Within ML-r2SCAN+rVV10 on a learned potential's paths, Y vacancy diffusion in Y8P4Se3S (space group R-3m) (path: the easiest) is found to have a migration barrier of 2.37 eV. Within ML-r2SCAN on a learned potential's paths, S migration by the vacancy mechanism in Cu2ZnSiSeS3 (space group Pc) (charge: -2, path: the easiest) is found to have a migration barrier of 1.10 eV. Within ML-r2SCAN+rVV10 on a learned potential's paths, Rh migration by the interstitial mechanism in Zn2RhO4 (space group P4122) (path: the easiest) is found to have a migration barrier of 0.49 eV. Within ML-HSE06 on a learned potential's paths, Te vacancy diffusion in germanium telluride (space group Pnma) (ion charge: -2, path: the easiest) is found to have a migration barrier of 0.51 eV. Sc vacancy diffusion in Sc12MgAg5 (space group Immm) (path: the easiest) was studied in ML-r2SCAN on a learned potential's paths, where its migration barrier equals 0.67 eV. Sn vacancy diffusion in Sn2OF5 (space group C2/m) (ion charge: 1, path: the easiest) was studied in ML-r2SCAN on a learned potential's paths, where its migration barrier equals 1.57 eV. Migration of the O interstitial in CuZn7O8 (space group P3m1) (path: the easiest) was studied in ML-r2SCAN on a learned potential's paths, where its migration barrier equals 1.07 eV. Within ML-r2SCAN on a learned potential's paths, migration of the Sb interstitial in Ta2Sb3 (space group Pnma) (path: the easiest) is found to have a migration barrier of 0.48 eV. Te vacancy diffusion in CrPTe3 (space group C2/m) (ion charge: 3, path: the easiest) was studied in ML-r2SCAN+rVV10 on a learned potential's paths, where its migration barrier equals 0.83 eV. Migration of the In interstitial in SrSi2In4 (space group I4/mmm) (path: the easiest) was studied in ML-r2SCAN on a learned potential's paths, where its migration barrier equals 0.22 eV. Within ML-r2SCAN+rVV10 on a learned potential's paths, As vacancy diffusion in arsenic (space group R-3m) (path: the easiest) is found to have a migration barrier of 0.48 eV. Within ML-HSE06 on a learned potential's paths, migration of the Bi interstitial in BiGaTiS5 (space group P2_1/c) (ion charge: 1, path: the easiest) is found to have a migration barrier of 0.82 eV. Within ML-HSE06 on a learned potential's paths, Zn vacancy diffusion in ZnGeAs2O8 (space group P-62m) (ion charge: 2, path: the easiest) is found to have a migration barrier of 1.35 eV. Sb migration by the vacancy mechanism in FeVSb6 (space group Cmme) (path: the easiest) was studied in ML-r2SCAN+rVV10 on a learned potential's paths, where its migration barrier equals 0.67 eV. O vacancy diffusion in LiAl2Mo3O8 (space group R-3m) (path: the easiest) was studied in ML-r2SCAN on a learned potential's paths, where its migration barrier equals 1.37 eV. Cl migration by the vacancy mechanism in Ac4Si2PO8Cl (space group P21/m) (charge: 2, path: the easiest) was studied in ML-HSE06 on a learned potential's paths, where its migration barrier equals 1.27 eV.